Surrogate-model predictions

We ran ML-estimated r2SCAN+rVV10 on I4/m Nb21S8(100) on Cmcm SrSn(010) and found that its work of interfacial separation is 1.29 J/m2.
We ran ML-estimated r2SCAN+rVV10 on P4/mmm PdHg(101) on P41212 TeO2(100) (remark: this method failed a lab check: work of separation) and found that its work of interfacial separation is 0.63 J/m2.
We ran ML-estimated r2SCAN+rVV10 on P2/c YTaO4(001) on P21/m ZrSe3(001) and found that its work of interfacial separation is 0.31 J/m2.
When Hf₂Te(001) (C2/m) with a HoTl(100) (Pm3̄m) overlayer is calculated with ML-estimated r2SCAN+rVV10, the work of interfacial separation is 1.86 J/m2.
When P63/mmc Ti(0001) on I-42d AgAlS2(110) is calculated with ML-estimated r2SCAN+rVV10 (remark: this method failed a lab check: work of separation), the work of interfacial separation is 2.69 J/m2.
When NdGa₂(101̄1) (P6/mmm) with a MoP(0001) (P6̄m2) overlayer is calculated with ML-estimated r2SCAN+rVV10, the work of interfacial separation is 3.55 J/m2.
When InSb(110) (F4̄3m) with a LuIr₂(111) (Fd3̄m) overlayer is calculated with ML-estimated r2SCAN+rVV10 (remark: this method failed a lab check: work of separation), the work of interfacial separation is 2.12 J/m2.
When LaCuO₂(011̄2) (R3̄m) with a BaAg₂(121) (Imma) overlayer is calculated with ML-estimated r2SCAN+rVV10 (remark: this method failed a lab check: work of separation), the work of interfacial separation is 0.89 J/m2.
When Mo₃B₂(201) (P4/mbm) with a Ni(110) (Fm3̄m) overlayer is calculated with ML-estimated r2SCAN+rVV10, the work of interfacial separation is 4.79 J/m2.
We ran ML-estimated r2SCAN+rVV10 on Sb₂Se₃(100) (Pnma) with a Hf₅Al₃N(101̄0) (P6₃/mcm) overlayer (remark: this method failed a lab check: work of separation) and found that its work of interfacial separation is 2.05 J/m2.
When P63/mmc TaS2(0001) on R-3m B13C2(0001) is calculated with ML-estimated r2SCAN+rVV10, the work of interfacial separation is 2.31 J/m2.
We ran ML-estimated r2SCAN+rVV10 on Cd(0001) in contact with TaC(001) (remark: this method has passed no lab check, and failed one on pairs that react) and found that its work of separation (WoS) is 1.13 J/m2.
We ran ML-estimated r2SCAN+rVV10 on Sr₂In₂O₅(100) (Ima2) with an AlNbO₄(001) (C2/m) overlayer and found that its work of interfacial separation is 1.51 J/m2.
When Xe(100) (Fm3̄m) with a Ti(0001) (P6₃/mmc) overlayer is calculated with ML-estimated r2SCAN+rVV10 (remark: this method failed a lab check: work of separation), the work of interfacial separation is 0.2 J/m2.
We ran ML-estimated r2SCAN+rVV10 on R-3c NdAlO3(10-14) on Fm-3m ZrO2(110) and found that its work of interfacial separation is 2.05 J/m2.
When KMgF₃(100) (Pm3̄m) with a SrSe(100) (Fm3̄m) overlayer is calculated with ML-estimated r2SCAN+rVV10, the work of interfacial separation is 0.47 J/m2.
We ran ML-estimated r2SCAN+rVV10 on Be(0001) (P6₃/mmc) with a Fe₃O₄(111) (Fd3̄m) overlayer and found that its work of interfacial separation is 2.38 J/m2.
We ran ML-estimated r2SCAN+rVV10 on OsAl₂(001) (I4/mmm) with a Ti₃AlC(100) (Pm3̄m) overlayer (remark: this method failed a lab check: work of separation) and found that its work of interfacial separation is 3.08 J/m2.
We ran ML-estimated r2SCAN+rVV10 on Pb(001) in contact with MoB(110) (remark: this method has passed no lab check, and failed one on pairs that react) and found that its work of separation (WoS) is 1.63 J/m2.
When Pd₇Se₄(100) (P2₁2₁2) with a WC(101̄1) (P6̄m2) overlayer is calculated with ML-estimated r2SCAN+rVV10, the work of interfacial separation is 3.16 J/m2.
We ran ML-estimated r2SCAN+rVV10 on NaMgF₃(001) (Pnma) with a SrMnO₃(110) (Pm3̄m) overlayer and found that its work of interfacial separation is 1.67 J/m2.
We ran ML-estimated r2SCAN+rVV10 on LiCl(100) (Fm3̄m) with a MoSi₂(001) (I4/mmm) overlayer (remark: this method failed a lab check: work of separation) and found that its work of interfacial separation is 0.31 J/m2.
We ran ML-estimated r2SCAN+rVV10 on MnIr(112) (P4/mmm) with a Hf(101̄0) (P6₃/mmc) overlayer and found that its work of interfacial separation is 4.61 J/m2.
We ran ML-estimated r2SCAN+rVV10 on Ba₂ZrS₄(001) (I4/mmm) with an OsSi(100) (P2₁3) overlayer and found that its work of interfacial separation is 1.74 J/m2.
We ran ML-estimated r2SCAN+rVV10 on HfSe₃(001) (P2₁/m) with a CdCN₂(112̄0) (R3̄m) overlayer and found that its work of interfacial separation is 0.37 J/m2.
We ran ML-estimated r2SCAN+rVV10 on Ni₃P(110) (I4̄) with an YSi₂(001) (I4₁/amd) overlayer and found that its work of interfacial separation is 2.88 J/m2.
When PaOBr₃(101̄) (C2/m) with a LiF(100) (Fm3̄m) overlayer is calculated with ML-estimated r2SCAN+rVV10, the work of interfacial separation is 0.15 J/m2.
We ran ML-estimated r2SCAN+rVV10 on LaCrO₃(100) (Pnma) with a TiRe(110) (Pm3̄m) overlayer (remark: this method failed a lab check: work of separation) and found that its work of interfacial separation is 3.23 J/m2.
When R-3m Ti5Al2C3(0001) on Pnma CsPbBr3(010) is calculated with ML-estimated r2SCAN+rVV10 (remark: this method failed a lab check: work of separation), the work of interfacial separation is 2.11 J/m2.
We ran ML-estimated r2SCAN+rVV10 on AgMg(110) in contact with B-terminated MoB₂(0001) (remark: this method has passed no lab check, and failed one on pairs that react) and found that its work of separation (WoS) is 2.53 J/m2.
We ran ML-estimated r2SCAN+rVV10 on Pt₃Sn(111) in contact with Ta-terminated ε-TaN-type TaN(0001) (remark: this method has passed no lab check, and failed one on pairs that react) and found that its work of separation (WoS) is 5.37 J/m2.
When Pt(100) (Fm3̄m) with an IrO₂(100) (P4₂/mnm) overlayer is calculated with ML-estimated r2SCAN+rVV10, the work of interfacial separation is 2.55 J/m2.